formula & symmetry & functional & ΔE$_{f}$ [eV/atom] \\
\hline
Sc$_{4}$In$_{2}$C & I4/mmm & ML-DFT-r2SCAN & -0.63 \\
Ca$_{3}$Pt$_{2}$Zn$_{2}$P$_{4}$ & P$\bar{3}$m1 & ML-DFT-r2SCAN & -1.05 \\